RbYTe$_2$ in #166 / ML-r2SCAN and r2SCAN+rVV10 / static permittivity 11
Ga$_2$BP$_3$O$_{12}$ in #176 / ML-r2SCANh / static permittivity 6.3
BaScAlO$_4$ in #62 / ML-HSE06 hybrid DFT / static permittivity 17
Cs$_2$Li$_2$AlO$_4$ in #2 / ML-r2SCAN meta-GGA / static permittivity 9
Na6YInTcF19 in P3 / ML-r2SCAN meta-GGA / static permittivity 8
SrFeSn$_3$S$_6$ in #157 / ML-r2SCAN and r2SCAN+rVV10 / static permittivity 24
BaSrZr2O6 in I4mm / ML-r2SCAN0 / static permittivity 41
NbBiO$_4$ in #141 / ML-r2SCAN meta-GGA / static permittivity 59
Hf2TiO6 in I4/m / ML-r2SCAN0 / static permittivity 16
CaCd(OH)$_2$Cl$_2$ in #160 / ML-PBEsol+U / static permittivity 8
Ca$_3$Hf$_4$Sn$_2$O$_{13}$ in #31 / ML-r2SCAN meta-GGA / static permittivity 30
Be$_2$ZnCd$_8$S$_{11}$ in #121 / ML-r2SCAN meta-GGA / static permittivity 9